# Values estimated by a neural network

Formula & Symmetry & Theory & Remark & Highest-frequency Γ mode without LO–TO splitting [1/cm] \\
\hline
YMn₃Si₃Te₃Se₆ & P-1 & ML-r2SCAN+rVV10 & without LO-TO splitting & 487 \\
Cu3SnO2(AsO4)2 & P21/m & ML-r²SCAN & without LO-TO splitting & 889 \\